Compound & Symmetry & Case & Functional & Remark & Result \\
\hline
Si0.125Ge0.875/Si0.75Sn0.25 on Ge(110) & - & - & ML-HSE06 + spin-orbit coupling & this method failed a lab check & hole barrier from the first layer into the second 0.21 eV \\
LiBSe$_{2}$ & I$\bar{4}$2d, no. 122 & - & ML-DD-RSH-CAM & - & estimated band gap 3.43 eV \\
junction between Pb$_{0.5}$Sr$_{0.5}$HfO$_{3}$ and LaAlO$_{3}$ on PbSnO$_{3}$(001) & - & - & an ML model of a dielectric-dependent hybrid + spin-orbit coupling & this method failed a lab check & hole barrier from the first layer into the second 0.66 eV \\
germanium monosulfide & P2$_{1}$3, no. 198 & (100) surface plane & ML-r2SCAN+rVV10 & - & ionization energy 5.33 eV \\
BaPbGe & P2/m, no. 10 & - & ML-r2SCAN+rVV10 & - & formation energy -0.59 eV/atom \\
RbHoO$_{2}$ (10$\bar{1}$4) on Ca$_{2}$Sn (001) & - & - & ML-r2SCAN+rVV10 & this method failed a lab check & work of separation 0.76 J/m² \\
LiBa2C3F & P4/mbm & - & ML-r2SCAN & - & static dielectric constant 22.3 \\
CaInO$_{2}$ & P$\bar{3}$m1, no. 164 & - & ML-r2SCAN & - & formation energy -2.29 eV/atom \\